{"formula": "Sr(OH)2", "sg": "P-3m1", "xc": "ML-r²SCAN", "shear elastic modulus [GPa]": 17.8}
{"formula": "TiSi2(010) (Cmcm)/Au(100) interface, lattice match 3", "xc": "ML-r2SCAN+rVV10", "remark": "this method failed a lab check", "work of separation W_sep [J m-2]": 2.88}